Machine-learning estimates, not calculations

Formula	Symmetry	Case	Theory	Remark	Result
Si2N2O	Cmc21	1NN complex of Ti on the Si sublattice with a single Hf atom replacing Si	estimated HSE06	shallow levels aren't counted	transition level above valence band (0/-1) 4.31 eV
4H-SiC	-	0 state of Si-site In with an adjacent Si vacancy	surrogate r2SCAN	-	migration barrier 5.77 eV
monoclinic ZrO2	-	complex of Ge at a Zr site and a N_i interstitial	ML-HSE06	shallow levels aren't counted	ε(+5/+3) above the valence band maximum 0.42 eV
alpha-GaN	-	first-neighbour pair formed by the Mn_i defect and the Lu_Ga substitutional defect	ML-estimated HSE06	shallow levels aren't counted	transition level above valence band (+3/+2) 0.61 eV
BeO	P63mc	diffusing Re interstitials [+2], wurtzite	estimated HSE06	-	rate-limiting migration barrier 2.38 eV
hexagonal La2O3	P-3m1	Li substituting for La next to Ga occupying one La site	ML-estimated HSE06	shallow levels aren't counted	ε(+1/0) − E_V 0.63 eV
HfZrO4	Pc	diffusing Mn interstitials, q = 0, ordered ferroelectric	estimated r2SCAN	-	hopping barrier for long-range diffusion 1.88 eV
CaF2	Fm-3m	+2 state of interstitially diffusing Sn, fluorite-type	estimated HSE06	-	migration barrier 1.83 eV
InP	F-43m	interstitial Ga atom, q = -1, zinc-blende	ML-r2SCAN	-	kinetic barrier to long-range diffusion 1.01 eV
CoSi2	Fm-3m	Li_Co-V_Co pair, fluorite-type	ML-predicted r2SCAN	-	migration barrier 2.33 eV
zinc-blende ZnS	-	Se_i in the 0 charge state	ML-predicted r2SCAN	-	diffusion barrier 0.8 eV
h-BN	-	one F atom in an interstitial position as a nearest neighbour of Li at a site normally held by B	ML-estimated HSE06	shallow levels aren't counted	transition level above valence band (+1/0) 1.25 eV
monoclinic Ga2O3	-	nearest-neighbor pair of a W atom occupying a Ga site and substitutional Al on the Ga sublattice	ML-predicted HSE06	-	binding energy of the pair in charge state 0 -0.04 eV
diamond cubic Si	Fd-3m	complex of Pd at a Si site and interstitial Si	ML-estimated HSE06	shallow levels aren't counted	thermodynamic charge transition level (+2/+1) from the valence band 0.15 eV
diamond	-	complex of Ge occupying one C site and an empty C lattice site at nearest-neighbour separation	surrogate HSE06	-	neutral complex dissociation energy 6.32 eV
cubic Sc2O3	-	complex of substitutional fluorine on the oxygen sublattice and nitrogen in place of one oxygen atom	estimated HSE06	-	charge-conserving binding energy for F_O(+1) + N_O(+4) → F_O–N_O(+5) -0.92 eV
α-quartz silica	P3221, #154	complex formed by an interstitial lithium atom and an interstitial vanadium atom	ML-estimated HSE06 hybrid DFT	shallow levels aren't counted	charge-state transition level (+3/+2) referenced to the VBM 2.6 eV
corundum (Al2O3)	-	nitrogen atom occupying an oxygen site beside a copper atom occupying an aluminum site	ML-predicted HSE06	-	binding energy for all-neutral constituents 1.31 eV
AlN	P63mc	migration of interstitial manganese, wurtzite, charge +3	ML-predicted r2SCAN	-	migration energy 2.15 eV
NiSi	Pnma	Pd(Si) diffusing via V(Si), orthorhombic	ML-r2SCAN	-	kinetic barrier to long-range diffusion 1.78 eV
wurtzite ZnO	P63mc	first-neighbour pair formed by one C atom in place of a host Zn atom and the V_O defect	estimated HSE06	-	binding energy of the complex formed via C_Zn(0) + v_O(0) → C_Zn–v_O(0) 0.91 eV
monoclinic HfO2	-	nearest-neighbor pair of S replacing an O atom and Be substituting for Hf	ML-predicted HSE06	-	charge-conserving binding energy for Be_Hf(-2) + S_O(+4) → Be_Hf–S_O(+2) 5.31 eV
AlAs	F-43m	Ge on interstitial sites [0], zinc-blende	ML-predicted r2SCAN	-	migration enthalpy 0.96 eV
zinc-blende SiGe	-	Y-on-Ge substitution and Ga at a site normally held by Si side by side, an ordered alloy	ML-estimated HSE06	-	energy released by the reaction Ga_Si(-1) + Y_Ge(0) → Ga_Si–Y_Ge(-1) 0.23 eV